Estimates for ideal, clean interfaces

| crystal | functional | remark | work of separation [J/m²] |
|---|---|---|---|
| lithium fluoride (100)/titanium cobalt antimonide (110) interface | ML-r²SCAN+rVV10 | - | 0.47 |
| rhombohedral germanium telluride (11-20)/Cu2CdSiTe4(110) interface | ML-r²SCAN+rVV10 | - | 0.65 |
| discandium carbide (0001)/calcium zirconate (001) interface | ML-r²SCAN+rVV10 | this method failed a lab check: work of separation | 2.1 |
| Ama2 Sr2GeSe4(010) on Fm-3m Rb2PbCl6(110) | ML-r²SCAN+rVV10 | - | 0.76 |
| P63mc CdS(11-20) on Pm-3m Sr3BiN(110) | ML-r²SCAN+rVV10 | - | 1.21 |
| Ia-3 AgSbF6(110) on R-3m RbLaSe2(10-14) | ML-r²SCAN+rVV10 | - | 0.55 |
| krypton difluoride (101)/strontium metaantimonate (10-11) interface | ML-r²SCAN+rVV10 | - | 0.58 |
| silicon(111)/yttrium niobate (22-1) interface | ML-r²SCAN+rVV10 | - | 1.8 |
| P63mc MoN(11-20) on Cmc21 Ca3Ti2O7(110) | ML-r²SCAN+rVV10 | this method failed a lab check: work of separation | 1.77 |
| manganese antimonide (10-11)/titanium(0001) interface | ML-r²SCAN+rVV10 | - | 3.47 |
| P-43n Ag3PO4(100) on Pca21 PtGeSe(010) | ML-r²SCAN+rVV10 | - | 1.19 |
| lithium fluoride (100)/silver indium telluride (001) interface | ML-r²SCAN+rVV10 | - | 0.15 |
| P63/mmc BaNiO3(11-20) on R-3c AlF3(01-12) | ML-r²SCAN+rVV10 | - | 2.11 |
| CaAg(010)/gadolinium vanadate (110) interface | ML-r²SCAN+rVV10 | this method failed a lab check: work of separation | 1.4 |
| P63/mmc YSF(0001) on R-3m NaHoS2(0001) | ML-r²SCAN+rVV10 | - | 1.11 |
| potassium fluoride (100)/cesium hexachloroplumbate(IV) (100) interface | ML-r²SCAN+rVV10 | - | 0.17 |
| Cmcm InI(001) on Pna21 ZnCl2(010) | ML-r²SCAN+rVV10 | - | 0.39 |
| magnesium(0001)/titanium disilicide (010) (Fddd) interface | ML-r²SCAN+rVV10 | - | 1.69 |
| tetrapalladium sulfide (001)/zinc oxide (10-10) interface | ML-r²SCAN+rVV10 | this method failed a lab check: work of separation | 1.85 |
| hafnium tritelluride (001)/Ti5Al2C3(0001) interface | ML-r²SCAN+rVV10 | - | 2.69 |
| platinum digermanide (101)/tungsten disilicide (101) interface | ML-r²SCAN+rVV10 | - | 2.65 |
| KSmS2(0001)/calcium sulfate (001) interface | ML-r²SCAN+rVV10 | - | 0.23 |
| yttrium dihydride (111)/ThRh3(111) interface | ML-r²SCAN+rVV10 | - | 2.49 |
| ε-GaSe(0001)/boron phosphide (111)B interface | ML-r²SCAN+rVV10 | - | 0.26 |